Estimates, from a fitted model

Columns: ML-estimated fundamental gap [eV]; ML-estimated thermal conductivity [W/(m K)]; ML-estimated Debye characteristic temperature [K]; ML-estimated volume per atom [Å^3]
CrRb₂S₃O [Pnma] 1.77 0.98 186 27.0
Tl2MnSi3S8 2.75 0.95 218 23.8
Ag₁.₈₅Zn₀.₆₆Cd₀.₄₄Sn₀.₇Cr₀.₃S₄.₁ [I4̄] 1.72 0.70 224 22.6
BaTeS2 1.83 1.21 213 27.6
Lu₀.₇Ho₀.₃VO₄ 3.66 6.3 409 13.03
Al2PtBr6O 2.63 0.98 135 28.8
Zr₀.₃SnMo₀.₇Se₃ 0.75 0.99 213 23.9
RhRbO₂ [R3̄m] 1.76 5.4 375 13.91
CsCu₁.₇Cr₀.₃Br₃ [Cmcm] 1.90 0.456 137 29.2
Cs₀.₅K₀.₅Cl 8.18 1.38 176 34.9
SmSbO₄ 4.13 5.2 427 13.16
RbNb₃Si₂O₁₂ 3.78 2.46 474 13.89
MgSeBrCl 2.47 1.32 188 26.2
KAl₀.₅₂Te₁.₄₈O₆ 2.76 3.18 398 13.74
SrCsSbS₄ 2.63 0.83 175 30.4
KBSe₂ 2.76 1.76 163 27.4
Sr2H2Se2O9 4.96 1.41 338 13.57
Ag₀.₆I₀.₄ 1.93 0.279 111 28.4
NdFe₀.₉₂V₀.₀₈O₃ 2.02 4.40 468 11.78
Zn2Sc2O5 4.47 8.9 520 11.91
PCoSe₃ [C2/m] 1.39 5.4 195 21.4
Mn₂YbAs₂ 0.69 4.36 267 21.4
BeGaSbO [R3m] 0.95 8.8 338 16.90
MnSeS 1.67 2.70 298 20.1
Ba2SiS2Te2 2.42 0.83 181 31.2
C0.01Ge0.99 0.59 15.4 362 22.4
SrLi₄Al₂O₆ 6.57 2.67 611 10.82
Pb₀.₈₄Cd₀.₁₆I₂ 2.50 0.370 104 40.3
Sr2NbRhS6 1.03 1.23 290 21.0
Zn₀.₈Mg₀.₂Sb₂Te₄ 0.58 0.67 175 30.9
AgSb₇Te₂Se₉ 0.74 0.63 180 27.7
PbS0.8Se0.2 0.36 1.41 181 26.7